trigonal MoMgNaF6 (No. 163)
functional: ML-r2SCAN+U
energy offset of the next same-spin conduction band: 0.1 eV

monoclinic C13H8ClCoN5O (No. 11)
functional: ML-r2SCAN+rVV10
energy offset of the next same-spin conduction band: 0.0 eV